Estimates, from a fitted model

# ML-estimated Debye temperature [kelvin]; ML-estimated Young's modulus [gigapascals]; ML-estimated shear modulus [gigapascals]; ML-estimated room-temperature thermal conductivity [W/(m K)]; ML-estimated volume per atom V₀ [Å^3]
Na0.2Ca0.8Cu3Ru4O12, 520 207 82 5.9 10.2
strontium samarium oxide (SrSm2O4), 390 146 59 2.0 15.6
ScBi0.85As0.15, 240 92 36.6 11 26
Gd3Pd4Ge4, 260 117 44.3 7.7 18.9
K2FeSe2, 190 27.4 10.2 1.5 29
WRh7, 450 387 151 57 13.9
Ti0.84Nb0.16, 320 106 39.8 14 17.6
Sc3SiPb, 360 150 61 9 21
Y4InIr, 230 88 32.9 1.0 26
LaCaCoS4, 300 76 30.0 1.4 22
Zn3As1.99Se0.01, 270 74 28.9 2.7 20
Mn2.0425Mo0.1075Ir5B2, 300 276 110 11 12.4
orthorhombic PtAuSe2 [Pmma], 170 56 21.8 2.6 21
Sr2Li2Ta3O10, 450 190 78 2.2 12.5
tetragonal Li0.03Ag0.97GaTe2 [I-42d], 180 46.4 17.2 1.4 30
monoclinic Mn2GeSO6 [P21/c], 390 77 31.1 2.4 13.0
YbSiSe3, 210 55 21.1 1.3 25
SbDy3O6, 350 135 51 1.7 14.7
Ba2Zn3P2O2, 300 112 44.7 2.2 18.7
ErRu2Sn2, 250 125 46.7 17 19.9
RbCrTe2, 200 52 20.9 1.6 30
TbAu2Al2, 240 105 38.2 31 19.2
YCr2Si2Te, 360 133 55 3.7 18.1
orthorhombic MnAl2 [Fddd], 530 178 73 18 14.2